None of the values below was calculated or measured; each is a machine-learned estimate of what the named method would yield. Some random noise has been added.

For an interstitial Sc atom adjacent to an interstitial vanadium atom in zinc blende SiGe (F$\bar{4}$3m, alloy in an ordered configuration), estimated HSE06 gives the binding energy (positive if they attract) (between neutral defects) as 0.9 eV.
Next is a complex of a substitutional Ru impurity and Au in an interstitial position in Ge (germanium), where estimated HSE06 puts the association energy (neutral defects, positive means attraction) at about 1.7 eV.
Next is the complex formed by the Na interstitial and a substitutional W atom in Si, where estimated HSE06 puts the E_b for neutral defects (energy released on pairing) at 1.44 eV.
The value we adopt for the estimated HSE06 interstitial detachment energy (cost of moving the added interstitial far from the cluster, all species neutral) of one Na atom in an interstitial position added to the vacancy-dopant cluster N3V in diamond-cubic Ge (Fd-3m) is 3.6 eV.
With exchange and correlation described by estimated HSE06, the incremental interstitial binding energy for Ge containing a single Au interstitial attached to the Se2V cluster (remark: all defects neutral) is about 3.06 eV.
Within estimated HSE06, the pair binding energy (positive if bound) for neutral defects for the complex formed by a Co substitutional on Si and a Pd substitutional on Ge in zinc-blende SiGe (alloy with ordered site occupancy) comes to 0.4 eV.
With estimated HSE06, the incremental interstitial binding energy for the Zn4V complex in diamond-cubic Ge after capturing one Hf atom in an interstitial position (remark: all defects neutral) is about 2.7 eV.
The predicted binding energy E_b (positive = bound) for neutral defects for Ru on Si's site next to interstitial N in zinc-blende SiGe (F-43m, an ordered alloy), using estimated HSE06, is about 0.7 eV.
Checked the estimated HSE06 binding energy E$_b$ for neutral pair from neutral constituents (positive if bound) for Cu$_\text{Ge}$–Y$_\text{Ge}$ in diamond-cubic Ge (Fd$\bar{3}$m, No. 227) and got 1.61 eV.
Turning to a Se–Au defect pair (Se_Ge–Au_Ge) in α-Ge, the estimated HSE06 Eb (neutral defects, > 0 is attractive) amounts to 1.7 eV.
Estimated HSE06 predicts the cumulative binding energy for the dopant-decorated vacancy ZnIn3V in diamond-cubic Ge (Fd-3m) (remark: all defects neutral) to be 4.1 eV.
The estimated HSE06 data give the interstitial-to-cluster binding energy for the complex formed when an extra Mn atom between lattice sites joins the vacancy-dopant cluster Be2V in Ge (remark: all defects neutral) as 2.53 eV.
The estimated HSE06 result for the binding energy (positive if they attract) (between neutral defects) of a substitutional Li dopant complexed with the Au interstitial (Li_Ge–Au_i) in α-Ge is 2.91 eV.
The estimated HSE06 result for the interstitial binding energy (relative to the existing neutral cluster and a distant neutral interstitial, positive if bound) of an extra Ni atom between lattice sites added to the dopant-decorated vacancy Al4V in diamond-cubic Ge (Fd-3m) is 2.1 eV.
In estimated HSE06, the Eb (isolated defects minus complex) for neutral defects associated with a Re-vacancy complex in diamond cubic Si is 2.37 eV.
Turning to one H atom in an interstitial position bound to the Ga3V cluster in diamond cubic Si (Fd-3m), the estimated HSE06 trapping energy (energy released when the neutral cluster binds one more neutral interstitial) amounts to 2.33 eV.
